β-Al1.25Ga0.75O3/β-Al0.5In0.25Ga1.25O3 on β-AlGaO3(010) was studied in an ML model of a dielectric-dependent hybrid + spin-orbit coupling (remark: this method failed a lab check), where its ΔEv (β-Al1.25Ga0.75O3 relative to β-Al0.5In0.25Ga1.25O3) equals -0.22 eV.

Within an ML model of a dielectric-dependent hybrid + spin-orbit coupling, the β-Al1.5In0.25Ga0.25O3/β-AlGaO3 heterojunction on a (001) β-Al0.5In0.25Ga1.25O3 substrate (remark: this method failed a lab check) is found to have a ΔEv (β-Al1.5In0.25Ga0.25O3 relative to β-AlGaO3) of -0.18 eV.

the β-Al1.5In0.25Ga0.25O3/β-AlIn0.25Ga0.75O3 heterojunction on a (−201) β-Ga2O3 substrate was studied in an ML model of a dielectric-dependent hybrid + spin-orbit coupling (remark: this method failed a lab check), where its ΔEv (β-Al1.5In0.25Ga0.25O3 relative to β-AlIn0.25Ga0.75O3) equals -0.14 eV.

Within an ML model of a dielectric-dependent hybrid + spin-orbit coupling, Ba0.5Ca0.5Hf0.25Sn0.75O3/CaHfO3 on KTaO3(001) (remark: this method failed a lab check) is found to have a ΔEv (Ba0.5Ca0.5Hf0.25Sn0.75O3 relative to CaHfO3) of -0.34 eV.

the YGaO3/YScO3 heterojunction on a (001) PbHfO3 substrate was studied in an ML model of a dielectric-dependent hybrid + spin-orbit coupling (remark: this method failed a lab check), where its ΔEv (YGaO3 relative to YScO3) equals -0.03 eV.

Within an ML model of a dielectric-dependent hybrid + spin-orbit coupling, the β-AlIn0.25Ga0.75O3/β-Al0.5In0.25Ga1.25O3 heterojunction on a (010) β-Al0.5Ga1.5O3 substrate (remark: this method failed a lab check) is found to have a ΔEv (β-AlIn0.25Ga0.75O3 relative to β-Al0.5In0.25Ga1.25O3) of -0.18 eV.

the NaSbO3/Ba0.5Pb0.5HfO3 heterojunction on a (001) SrHf0.25Ti0.75O3 substrate was studied in an ML model of a dielectric-dependent hybrid + spin-orbit coupling (remark: this method failed a lab check), where its ΔEv (NaSbO3 relative to Ba0.5Pb0.5HfO3) equals -1.31 eV.

the Ba0.5Ca0.5SnO3/BaSn0.5Ge0.5O3 heterojunction on a (001) NaTaO3 substrate was studied in an ML model of a dielectric-dependent hybrid + spin-orbit coupling (remark: this method failed a lab check), where its ΔEv (Ba0.5Ca0.5SnO3 relative to BaSn0.5Ge0.5O3) equals -0.51 eV.

the β-In0.25Ga1.75O3/β-Al1.5Ga0.5O3 heterojunction on a (010) β-Al0.75In0.5Ga0.75O3 substrate was studied in an ML model of a dielectric-dependent hybrid + spin-orbit coupling (remark: this method failed a lab check), where its ΔEv (β-In0.25Ga1.75O3 relative to β-Al1.5Ga0.5O3) equals 0.10 eV.

the K0.5Ag0.5NbO3/PbZr0.5Hf0.5O3 heterojunction on a (001) BiInO3 substrate was studied in an ML model of a dielectric-dependent hybrid + spin-orbit coupling (remark: this method failed a lab check), where its ΔEv (K0.5Ag0.5NbO3 relative to PbZr0.5Hf0.5O3) equals -0.36 eV.

Within an ML model of a dielectric-dependent hybrid + spin-orbit coupling, β-Al0.5In0.5GaO3/β-Al0.5In0.25Ga1.25O3 on β-Al0.5Ga1.5O3(−201) (remark: this method failed a lab check) is found to have a ΔEv (β-Al0.5In0.5GaO3 relative to β-Al0.5In0.25Ga1.25O3) of 0.26 eV.

the LaGa0.75Sc0.25O3/YInO3 heterojunction on a (001) SrTiO3 substrate was studied in an ML model of a dielectric-dependent hybrid + spin-orbit coupling (remark: this method failed a lab check), where its ΔEv (LaGa0.75Sc0.25O3 relative to YInO3) equals -0.24 eV.